About these data: all values are estimated by a machine-learned model of the named method and are neither calculated nor measured. Some random noise has been added.

The short answer is that the estimated r2SCAN+rVV10 work of separation after relaxation for Pt(001) in contact with monoclinic tungsten trioxide-type WO3(010) across an interface containing C at a dose of 9.0e14 cm^-2 (remark: this method failed a lab check: a work of adhesion's change between two substrates) is about 0.6 J m-2.
The predicted work of separation after relaxation for Sn(100) bonded to W-terminated tungsten carbide-type WC(0001) with 3.4 atoms/nm² of H in between (remark: not checked against measurements), using estimated DFT (r2SCAN), is 2.4 J m-2.
For an interface holding a sheet density of 1.4e15 O atoms per cm² between Pd(111) and wurtzite-type ZnO(11-20) (remark: not checked against measurements), the impurity-modified work of separation at the estimated DFT (r2SCAN) level of theory is about 0.34 J m-2.
Next is TiAl(101) on Hf-terminated orthorhombic perovskite-type SrHfO3(101) with 1.2e15 B atoms per square centimetre where the two meet (remark: not checked against measurements), where estimated DFT (r2SCAN) puts the relaxed separation work at 1.2 J m-2.
Question: For AgMg(110) on ZrO2(111) (baddeleyite type) with F at 2.0 atoms per nm² where the two meet (remark: this method failed a lab check: a work of adhesion's change between two substrates), what is the relaxed film-substrate work of separation in estimated r2SCAN+rVV10? Answer: 1.0 J m-2.
The estimated DFT (r2SCAN) number for the relaxed interfacial work of separation of the Ru(0001)/Zr-terminated aluminium diboride-type ZrB2(0001) boundary decorated with H impurities at 3.8e14 cm⁻² (remark: not checked against measurements) is 3.69 J m-2.
With estimated r2SCAN+rVV10, the work of separation (relaxed separated slabs minus the joined interface, per unit area, with the impurity on its preferred side) for Hf(0001) on anti-CdI2-type Ta2C(01-11) with C at 0.83 monolayer coverage trapped beneath the film (remark: this method has passed no lab check, and failed one on pairs that react) is 3.57 J m-2.
In the case of Ir(111) in contact with delafossite-type PtCoO2(11-20) across an interface containing C at a dose of 6.9e14 cm^-2 (remark: this method has passed no lab check, and failed one on pairs that react), the work of adhesion (energy per area to part the interface into relaxed surfaces, leaving the impurity where the energy is lower) from estimated r2SCAN+rVV10 is about 2.29 J m-2.
For fluorite-type CoSi2(111) covered first with H at a dose of 1.3e15 cm^-2 and then with Bi(0001) (remark: not checked against measurements), we find the estimated DFT (r2SCAN) work of adhesion (energy per area to part the interface into relaxed surfaces, leaving the impurity where the energy is lower) to be 0.02 J m-2.
With the estimated DFT (r2SCAN) functional, the interfacial work of separation (both surfaces relaxed, impurity retained by the one that binds it more strongly) for Mo(110) bonded to Mo-terminated CuAl2-type Mo2B(001) with 8.2e14 N atoms per square centimetre in between (remark: not checked against measurements) works out to about 3.8 J m-2.
